Estimated by a model fitted to DFT

[surrogate r2SCAN+rVV10] monoclinic CuAl(101̄) on a tetragonal SmSF(001) substrate (remark: this method failed a lab check: work of separation): ideal work of separation = 1.2 J/m2
[surrogate r2SCAN+rVV10] tetragonal MnGa(001) on a rhombohedral Ca₂AsI(101̄4) substrate (remark: this method failed a lab check: work of separation): ideal work of separation = 1.2 J/m2
[surrogate r2SCAN+rVV10] hexagonal Re(0001) on a monoclinic Pt₃Si(110) substrate: ideal work of separation = 4.7 J/m2
[surrogate r2SCAN+rVV10] cubic LaSe(100) on a CrSi2-type TaGe₂(0001) substrate: ideal work of separation = 1.9 J/m2
[surrogate r2SCAN+rVV10] orthorhombic BaAg₂(112) on a SiC(110) (F4̄3m) substrate (remark: this method failed a lab check: work of separation): ideal work of separation = 1.9 J/m2
[surrogate r2SCAN+rVV10] Fm-3m ThO2(111) on I4/mcm TlInTe2(110): ideal work of separation = 0.5 J/m2
[surrogate r2SCAN+rVV10] P63/mmc Be(0001) on Im-3m Li(110): ideal work of separation = 2 J/m2
[surrogate r2SCAN+rVV10] tetragonal TaP(001) on a SiO₂(001) (I4̄2d) substrate (remark: this method failed a lab check: work of separation): ideal work of separation = 3.2 J/m2
[surrogate r2SCAN+rVV10] P4/mmm CoPt(101) on P6/mmm VB2(10-12): ideal work of separation = 4 J/m2
[surrogate r2SCAN+rVV10] hexagonal ScB₂(112̄0) on a rhombohedral Bi₄Se₃(0001) substrate: ideal work of separation = 1.7 J/m2
[surrogate r2SCAN+rVV10] face-centered cubic Al(111) on a rhombohedral LiPb(101̄1) substrate: ideal work of separation = 1.1 J/m2
[surrogate r2SCAN+rVV10] tetragonal Cr₅B₃(001) on a trigonal Ni₂In₃(0001) substrate: ideal work of separation = 3.3 J/m2
[surrogate r2SCAN+rVV10] cubic BaMoO₃(111) on a L12-ordered CuAu₃(111) substrate: ideal work of separation = 2.8 J/m2
[surrogate r2SCAN+rVV10] body-centered cubic Ta(110) on a rhombohedral Zr₃O(101̄1) substrate: ideal work of separation = 3.5 J/m2
[surrogate r2SCAN+rVV10] body-centered cubic W(100) on a hexagonal Ti₂GaC(0001) substrate: ideal work of separation = 4.8 J/m2
[surrogate r2SCAN+rVV10] cubic Cu₃Au(100) on a tetragonal CuMnAs(100) substrate: ideal work of separation = 2.6 J/m2
[surrogate r2SCAN+rVV10] cubic LaPt₂(111) on a hexagonal Nb₂GaC(0001) substrate: ideal work of separation = 3.6 J/m2
[surrogate r2SCAN+rVV10] Li₂O(111) (antifluorite structure)/W(110) interface (remark: this method failed a lab check: a work of adhesion's change between two substrates): ideal work of separation = 0.5 J/m2
[surrogate r2SCAN+rVV10] face-centered cubic Pd(100) on a cubic Sc₂O₃(100) substrate (remark: this method failed a lab check: work of separation): ideal work of separation = 1.5 J/m2
[surrogate r2SCAN+rVV10] Fd-3m LaPt2(111) on P21/m TaSe3(001): ideal work of separation = 2 J/m2
[surrogate r2SCAN+rVV10] YAlO₃(001) (orthorhombic perovskite structure)/CuZn(110) interface (remark: this method failed a lab check: a work of adhesion's change between two substrates): ideal work of separation = 1.2 J/m2
[surrogate r2SCAN+rVV10] monoclinic BiVO₄(111̄) on a cubic Si(111) substrate: ideal work of separation = 1.6 J/m2
[surrogate r2SCAN+rVV10] SrMoO₄(001) (scheelite structure)/Bi(0001) interface (remark: this method failed a lab check: a work of adhesion's change between two substrates): ideal work of separation = 0.3 J/m2
[surrogate r2SCAN+rVV10] tetragonal NbP(103) on a tetragonal TaRu(111) substrate: ideal work of separation = 3.9 J/m2
[surrogate r2SCAN+rVV10] Pbcn V2C(110) on I-42d SiO2(001) (remark: this method failed a lab check: work of separation): ideal work of separation = 3.3 J/m2
[surrogate r2SCAN+rVV10] tetragonal ZrH₂(112) on a CrSi2-type TaGe₂(101̄0) substrate: ideal work of separation = 3.2 J/m2
[surrogate r2SCAN+rVV10] cubic Ca(111) on a trigonal NiTe₂(0001) substrate: ideal work of separation = 2.1 J/m2
[surrogate r2SCAN+rVV10] B1 HoS(100) on a cubic Fe(110) substrate: ideal work of separation = 2 J/m2
[surrogate r2SCAN+rVV10] R-3m CsICl2(01-12) on C2/c Ta2O5(100): ideal work of separation = 0.3 J/m2
[surrogate r2SCAN+rVV10] Ta-terminated Ta₂N(101̄1) (ε-Fe2N structure)/CuZn(110) interface (remark: this method has passed no lab check, and failed one on pairs that react): ideal work of separation = 3.8 J/m2
[surrogate r2SCAN+rVV10] hexagonal YGa₂(0001) on a rhombohedral Y₆WO₁₂(101̄1) substrate (remark: this method failed a lab check: work of separation): ideal work of separation = 1.9 J/m2
[surrogate r2SCAN+rVV10] ZnF₂(110) (rutile structure)/CoAl(110) interface (remark: this method failed a lab check: a work of adhesion's change between two substrates): ideal work of separation = 0.7 J/m2